Within ML-r2SCAN, Ni<sub>5</sub>Ga<sub>2</sub>Al (Cmmm) is found to have a solar absorptance of an opaque sample of 37.4 %.
La3Hf6Zr3Ti4N7 (P4/mmm) was studied in ML-r2SCAN, where its solar absorptance of an opaque sample equals 45.2 %.
Nb4Ni3 (F-43m) was studied in ML-r2SCAN, where its solar absorptance of an opaque sample equals 35.5 %.
Within ML-r2SCAN, Ir<sub>2</sub>Al<sub>9</sub> (P2<sub>1</sub>/c) is found to have a solar absorptance of an opaque sample of 43.7 %.
Within ML-r2SCAN+rVV10, Ba<sub>4</sub>AlSb<sub>4</sub> (P4<sub>2</sub>/nmc) is found to have a solar absorptance of an opaque sample of 71.3 %.
ScPd6Au5 (Cmmm) was studied in ML-r2SCAN, where its solar absorptance of an opaque sample equals 38.4 %.
Cu<sub>2</sub>PdTe<sub>4</sub> (Imma) was studied in ML-r2SCAN, where its solar absorptance of an opaque sample equals 35.4 %.
Within ML-r2SCAN, Ba<sub>2</sub>LaSiN (P4/mmm) is found to have a solar absorptance of an opaque sample of 60.1 %.
Within ML-r2SCAN, YNi<sub>2</sub>Si<sub>2</sub> (P4/nmm) is found to have a solar absorptance of an opaque sample of 43.1 %.
Within ML-r2SCAN, MgZrVInSi (Pm) is found to have a solar absorptance of an opaque sample of 47.7 %.
Within ML-r2SCAN, Mg<sub>2</sub>In (Fd-3m) is found to have a solar absorptance of an opaque sample of 14.1 %.
Sr<sub>2</sub>Ag<sub>3</sub>Sn<sub>4</sub> (Fmmm) was studied in ML-r2SCAN, where its solar absorptance of an opaque sample equals 32.2 %.
La2Ir3CuSn4 (P-4m2) was studied in ML-r2SCAN, where its solar absorptance of an opaque sample equals 43.0 %.
Within ML-r2SCAN, Sc2PtGa3 (P3m1) is found to have a solar absorptance of an opaque sample of 46.9 %.
Within ML-r2SCAN, Y4IrCu3 (Pmm2) is found to have a solar absorptance of an opaque sample of 39.5 %.
Within ML-r2SCAN, HfRuPtAl (R-3m) is found to have a solar absorptance of an opaque sample of 49.4 %.
Within ML-r2SCAN, Ca<sub>2</sub>LaGeP (P4/mmm) is found to have a solar absorptance of an opaque sample of 62.0 %.
Within ML-r2SCAN, ZrCo2Y (P4/mmm) is found to have a solar absorptance of an opaque sample of 50.1 %.
Within ML-r2SCAN, Ba<sub>2</sub>Ta<sub>4</sub>Ti<sub>2</sub>Cu<sub>6</sub>Sn (Amm2) is found to have a solar absorptance of an opaque sample of 44.6 %.
Ba<sub>4</sub>Y<sub>2</sub>TaCo<sub>19</sub>Pd<sub>2</sub> (P2<sub>1</sub>/m) was studied in ML-r2SCAN, where its solar absorptance of an opaque sample equals 42.3 %.
La<sub>4</sub>PtBi (P31m) was studied in ML-r2SCAN, where its solar absorptance of an opaque sample equals 45.0 %.
Within ML-r2SCAN, AcZrN<sub>2</sub> (R-3m) is found to have a solar absorptance of an opaque sample of 49.1 %.
Within ML-r2SCAN, Sr<sub>2</sub>RhCd (P2<sub>1</sub>/m) is found to have a solar absorptance of an opaque sample of 45.3 %.
Within ML-r2SCAN, Ge<sub>4</sub>IrPt<sub>2</sub>Rh (P3<sub>1</sub>21) is found to have a solar absorptance of an opaque sample of 48.7 %.